Estimates from a network trained on simulations for real and hypothetical materials.

Calculations on Ni4Mn3V9B18N18Cl32 (P3m1) with ML-DFT-r2SCAN yield a μ0M of 0.013 T.